Estimates, from a fitted model

# ML-estimated band gap [electron volts]; ML-estimated polycrystalline bulk modulus [GPa]
Mg₆P₇ 1.58 61
Cd3Ge6W2SeS18 2.41 30.5
MnNiS₆Sc₂ 0.85 65
Rb₂V₀.₉₅P₀.₀₅AgSe₄ 1.42 18.3
CsSn₀.₈Ge₀.₂Br₃ 1.88 16.7
Rb2InPdI6Cl3 1.52 11.8
Sn₂SbSe₀.₁₅S₁.₈₅I₃ 1.60 19.9
Rb3In3Ga4Ge7S26 2.95 27.9
La₀.₈Dy₀.₂AsO₄ 5.49 130
BiO₈RbS₂ [No. 13] 3.97 35.7
GaS₉Y₄Yb [No. 41] 2.18 73
LiP3 1.84 31.6
Cl₆HgRb₂Sc [No. 166] 3.66 22.0
TlV2CrO7 1.71 56
Cu0.1228Ba0.1842Eu0.692H1.01O2.95 2.45 74
BeSe₄SnSr 2.11 34.2
BiNaO₄Ti 3.22 67
OReS 1.26 188
In₀.₀₃Ni₀.₉₇O 3.74 189
FeCl₂.₉₂F₀.₀₈ 2.22 18.1
Cs₂O₁₀Sm₂Ti₃ 3.45 99
K₈Zn₁₇.₂Cu₀.₈Sb₂₈ 0.64 37.8
BrHOSr 5.75 29.9
Cd0.92Be0.08Te 1.69 43.2